Estimates, from a fitted model

For each compound: ML-estimated Young's modulus [GPa]; ML-estimated enthalpy of formation from the elements [eV/atom]; ML-estimated bulk modulus [GPa]; ML-estimated total thermal conductivity [W/(m K)]
In0.1Ga0.9 61 -0.04 57 40
Be3P2 180 -0.49 98 20
PdRh6Ni5 (space group Immm) 250 0.00 221 76
Rh3InC 200 -0.24 212 9
AuWVZrHfC5 300 -0.42 234 12
CrGe2 210 -0.04 118 3.9
Mn1.78Co0.22Si 220 -0.35 139 4.8
InTb3O6 160 -3.39 149 4.7
PrB2Ni2 170 -0.49 135 18
Ti4Cd3SrO12 220 -2.77 186 2.2
Ta3Cr7O7N3 280 -1.71 203 6.1
Ba0.42Ni4Sb7.1Sn4.9 110 -0.25 83 17
Mg1.5Hg1.5Sb1.5Bi0.49Te0.01 38 -0.23 45.1 0.76
Y0.97Ca0.03CrS3 110 -1.62 94 1.8
Yb2LuGe6 100 -0.63 74 13
NbSbBi2O8 130 -1.86 98 1.4